Surrogate-model predictions

* monoclinic ZrO2, nearest-neighbor pair of Hf substituting for Zr and a Cu atom occupying a Zr site: surrogate HSE06 binding energy of the complex formed via Cu_Zr(-2) + Hf_Zr(0) → Cu_Zr–Hf_Zr(-2) 0.06 eV
* m-HfO2, interstitial Be as a nearest neighbour of one Li atom in place of a host Hf atom: estimated HSE06 (remark: shallow levels aren't counted) +2/+1 charge-state transition energy above the VBM 0.43 eV
* zinc-blende CdTe (F-43m), extra Cu atom between lattice sites immediately neighbouring the Cl_Te substitutional defect: ML-estimated HSE06 binding energy of the complex formed via Cl_Te(+1) + Cu_i(+1) + 2 e⁻ → Cl_Te–Cu_i(0) 0.14 eV
* β-Si3N4, single K atom replacing Si in the first coordination shell of Br substituting for N: estimated HSE06 (remark: shallow levels aren't counted) transition level for +2/+1 relative to the VBM 0.28 eV
* fluorite CeO2, nearest-neighbor pair of a Li atom at an interstitial site and an extra, interstitial Cu atom: estimated HSE06 (remark: shallow levels aren't counted) +3/+2 thermodynamic level (from VBM) 1.65 eV
* GaSb (F-43m), Cd migration by the vacancy mechanism, zinc-blende, on Ga's site, paired with a vacancy of Ga, charge 0: ML-r2SCAN activation energy for migration 1.73 eV
* rhombohedral perovskite LaAlO3, nearest-neighbor pair of gallium on the lanthanum site and copper at a lanthanum site: surrogate HSE06 binding energy of the pair in charge state -1 0.39 eV
* 4H-SiC (P63mc), complex of chlorine at a carbon site and a Li_i interstitial: estimated HSE06 energy gain upon Cl_C(-1) + Li_i(+1) + e⁻ → Cl_C–Li_i(-1) 1.49 eV